Machine-learning estimates, not calculations

crystal  method  remark  interfacial work of separation [J/m²]
Mo(110) in contact with Sr-terminated cubic perovskite-structured SrMoO3(001)  ML-r2SCAN+rVV10  this method has passed no lab check, and failed one on pairs that react  1.29
LaMg3(111) (Fm-3m)/CdTe(111)A (F-43m) stack  ML-r2SCAN+rVV10  this method failed a lab check: work of separation  1.58
I4/mmm Sr4P2O(001) on C2/c LuNbO4(110)  ML-r2SCAN+rVV10  -  1.48
RbTbSe2(10-14) (R-3m)/KErS2(0001) (R-3m) stack  ML-r2SCAN+rVV10  -  0.33